Compound; Symmetry; Method; Lowest plasmon [eV]
rhombohedral La3 Ni2 Sn7; R-3m; ML-r²SCAN; 13.2
rhombohedral Ta4 Ti1 V1 W4; R-3m; ML-r²SCAN; 20.9
trigonal Ir1 Pd3 Sb2 Sr1 Ti6; P3m1; ML-r²SCAN; 13.9
tetragonal Hf2 In9 Zr1; P4/mmm; ML-r²SCAN; 12.8
monoclinic La3 Pt1 Rh2; P21/m; ML-r²SCAN; 10.9
tetragonal Cu1 Hf5 Ni4; P4/mmm; ML-r²SCAN; 15.5
orthorhombic Pd1 Rh3 Ti2; Pmm2; ML-r²SCAN; 9.6
orthorhombic Pt1 Ti1 Zn1; Cmcm; ML-r²SCAN; 13.3
orthorhombic Au1 B3 La2 Sn2; Pmm2; ML-r²SCAN; 13.6
cubic Rh3 Ti5; Im-3m; ML-r²SCAN; 10.5
tetragonal Al1 Ga3 Ni4; P4/mmm; ML-r²SCAN; 17.5
Tm4HfAl12In4Pt3; Cmmm; ML-r²SCAN; 15.0
cubic C1 Mg2 Ru6; Fm-3m; ML-r²SCAN; 15.6
tetragonal Ba1 Pd1 Rh1 Sn2; I-4m2; ML-r²SCAN; 11.3
trigonal Au2 Ce2 Er1 Tm1 Zn1; P321; ML-r²SCAN; 12.1
orthorhombic Al4 Ru1 Y1; Pmma; ML-r²SCAN; 16.3
monoclinic Ge5 Ir5 La4 Y6; P21/m; ML-r²SCAN; 13.9
monoclinic Ni2 Y1; C2/m; ML-r²SCAN; 12.0
monoclinic Al2 Y2 Zn1; C2/m; ML-r²SCAN; 13.5
rhombohedral La8 N1 P3 Te4; R-3m; ML-r²SCAN+rVV10; 6.4
tetragonal Rh2 Ti3 Zn2; I4/mmm; ML-r²SCAN; 13.1
hexagonal Ge4 Nb6 Sr1; P-6m2; ML-r²SCAN; 18.3
BaSrSn2; Cmcm; ML-r²SCAN; 10.4
cubic Ge1 Rh1 Ru1 Zn1; F-43m; ML-r²SCAN; 20.0